trigonal Sc4AlSiC2 (P3m1)
functional: ML-r²SCAN
shear modulus of elasticity: 68 GPa

rhombohedral Sc6UO12 (R-3)
functional: ML-r²SCAN
shear modulus of elasticity: 70 GPa

ScTi3N5 (C2/m)
functional: ML-r²SCAN
shear modulus of elasticity: 150 GPa

hexagonal CaMg3Zn3 (P6_3/m)
functional: ML-r²SCAN
shear modulus of elasticity: 18.5 GPa

rhombohedral MoPd4 (R-3m)
functional: ML-r²SCAN
shear modulus of elasticity: 66 GPa

monoclinic C14H15ClN2O (C2/m)
functional: ML-r2SCAN+rVV10
shear modulus of elasticity: 5.3 GPa

hexagonal SrCaNi4Al2 (P-6m2)
functional: ML-r²SCAN
shear modulus of elasticity: 33.1 GPa

monoclinic Mg8Zn5Ga14Co5 (P2_1)
functional: ML-r²SCAN
shear modulus of elasticity: 48.1 GPa

orthorhombic Ba2CdO3 (Immm)
functional: ML-r²SCAN
shear modulus of elasticity: 35.6 GPa

tetragonal Ti2Ni2Pd3 (I-4m2)
functional: ML-r²SCAN
shear modulus of elasticity: 69 GPa

tetragonal AlZr3Ge2Se3 (P-4m2)
functional: ML-r²SCAN
shear modulus of elasticity: 75 GPa

triclinic Tb6Er4Cd5Se8S12 (P-1)
functional: ML-r²SCAN
shear modulus of elasticity: 28.5 GPa